These calculated values have been blurred a little, so none is exact

With approximate r2SCAN, we obtain for Ti on interstitial sites, q = +1 in AlAs [F-43m] (zinc-blende, unpaired electrons: 3) a diffusion barrier (in all three dimensions) of 1.7 eV.
Calculations on Cl_O bound to a nearest-neighbour O vacancy, q = +3 in zircon, ZrSiO4 with approximate r2SCAN yield a hopping barrier for long-range diffusion (in all three dimensions) of 3.7 eV.
With approximate r2SCAN, we obtain for the 0 state of mobile interstitial O in zinc-blende GaSb a migration barrier (in all three dimensions) of 1.73 eV.
Calculations on substitutional Hf on the Zr sublattice diffusing with a Zr vacancy with charge -4 in ZrO2 (monoclinic) with approximate HSE06 yield an energy barrier for diffusion (excluding formation) (along [0 0 1]) of 2.87 eV.
Calculations on interstitially diffusing Br carrying total charge +1 in zinc-blende GaAs with approximate r2SCAN yield a migration enthalpy (in all three dimensions) of 1.08 eV.
With approximate r2SCAN, we obtain for the +1 state of In in interstitial configuration in Cu2O [Pn-3m] (cuprite) an activation energy for migration (in all three dimensions) of 0.21 eV.